# Learned estimates of DFT results for possibly hypothetical materials (not calculations)

Calculations on Au4PdIr3La8 (R-3m) with ML-r2SCAN yield a wavelength at the reflectance minimum of 484 nm. With ML-r2SCAN, we obtain for HfNbNZn (P63mc) a C13 of 111 GPa. Calculations on the (0001) surface of WGd6O12 (R-3) (from the bulk band edges) with ML-r2SCAN yield an E_vac − E_CBM of 2.84 eV. Calculations on NbNa2AsN4 (I-4) with ML-r2SCAN shifted to the HSE06 gap yield a limiting efficiency of a 0.5-micrometre-thick solar cell based on the direct absorption spectrum of 0.2 %.